Learned estimates of DFT results for possibly hypothetical materials (not calculations)

| Compound | Symmetry | System | Functional | Remark | Result |
|---|---|---|---|---|---|
| NaAg₃HfTe₄ | No. 215 | V(Te), in the growth that favours it most | ML-r2SCAN+rVV10 with HSE06 band edges | further charges may be stable | formation energy with Fermi level in mid gap 2.7 eV |
| Lu₂OsIn(112) | No. 123 | - | an ML model of the study of adsorption in HSE06+D4 (starting from r2SCAN's structures) | - | adsorption energy of H by HSE06+D4 -1.3 eV |